# A fitted model's guesses for known or invented materials (not first-principles results)

Within ML-r2SCAN with HSE06's shift, Se0.6Ga0.35Ge0.05 glass (remark: a learned potential made the glass; this method failed a lab check) is found to have a predicted Tauc gap of 1.69 eV.

Te0.73Sn0.16Ge0.11 glass was studied in ML-r2SCAN with HSE06's shift (remark: a learned potential made the glass; this method failed a lab check), where its predicted Tauc gap equals 0.33 eV.